formula & space group & system & theory & remark & ionization potential (IP) [eV] \\
\hline
orthorhombic RhPTe (1 0 1) surface & Pbca & - & ML-r2SCAN meta-GGA & - & 4.98 \\
tetragonal SrLaInO$_{4}$ (1 1 0) surface & I4mm & - & ML-r2SCAN+U & - & 5.73 \\
orthorhombic CsDyBeTe$_{3}$ (0 1 1) surface & Cmcm & - & ML-r2SCAN meta-GGA & 4f levels left out & 4.80 \\
Rb2HgSnTe4 & I-42m & (110) surface & ML-r2SCAN meta-GGA & - & 3.40 \\
monoclinic BaCaInF$_{7}$ (0 0 1) surface & P2/c & - & ML-r2SCAN meta-GGA & - & 7.72 \\
tetragonal CsBe$_{4}$P$_{3}$ (3 1 1) surface & P4/mmm & - & ML-r2SCAN meta-GGA & - & 3.65 \\
rhombohedral KMg$_{4}$As$_{3}$ (0001) surface & R$\bar{3}$m & - & ML-r2SCAN+rVV10 & - & 1.92 \\
La2HfO5 & Cmc21 & (011) surface & ML-r2SCAN meta-GGA & - & 5.45 \\
tetragonal ordered ZnGe$_{0.5}$Si$_{0.5}$As$_{2}$ (1 0 2) surface & I$\bar{4}$2m & - & ML-r2SCAN+rVV10 & - & 5.11 \\
monoclinic SmAgUO$_{5}$ (0 0 1) surface & P2$_{1}$ & - & ML-r2SCAN+rVV10 & 4f levels left out & 6.19 \\
orthorhombic La$_{3}$AlS$_{6}$ (1 1 0) surface & Cmc2$_{1}$ & - & ML-r2SCAN meta-GGA & - & 5.25 \\
tetragonal Cs$_{2}$NiO$_{2}$ (1 1 0) surface & I4/mmm & - & ML-r2SCAN+U & - & 4.20 \\
orthorhombic Pb$_{2}$PoO$_{4}$ (0 1 0) surface & Pbam & - & ML-r2SCAN meta-GGA & - & 4.82 \\
orthorhombic ZnIn$_{2}$SiN$_{4}$ (0 1 0) surface & Pmn2$_{1}$ & - & ML-r2SCAN meta-GGA & - & 5.10 \\
CsCaI3 & R3m & (11-20) surface & ML-r2SCAN meta-GGA & - & 6.35 \\
tetragonal S (1 0 1) surface & I4$_{1}$/acd & - & ML-r2SCAN+D4 & - & 6.03 \\